Estimates for ideal, clean interfaces

{"compound": "Ta(100) (Im-3m)/TeO₂(100) (P4₁2₁2)", "method": "estimated r2SCAN+rVV10", "remark": "this method failed a lab check: work of separation", "work of separation [J/m²]": 4.63}
{"compound": "AlInAs₂(100) (P-4m2) [zincblende (110)]/Ca₃PN(110) (Pm-3m)", "method": "estimated r2SCAN+rVV10", "work of separation [J/m²]": 0.92}